Estimates, from a fitted model

# ML-estimated band-gap energy [eV]; ML-estimated volume per atom [Å³]; ML-estimated Debye temperature Θ_D [K]
Ge0.28Sn0.72S: 1.28, 23.5, 230
Sr5In4Te4S7 (space group Imm2): 2.13, 29.2, 196
PRuSe: 1.10, 16.21, 495
Cu2AsLiO5: 2.93, 11.38, 411
In0.63Al0.37As (indium aluminum arsenide) (space group F-43m): 1.23, 25.7, 281
Ti0.7Si0.3O2: 3.37, 11.23, 685
AgLa3S7Sn: 2.41, 23.6, 263
Cs2RbTbCl6 (cesium rubidium terbium chloride): 6.60, 36.3, 156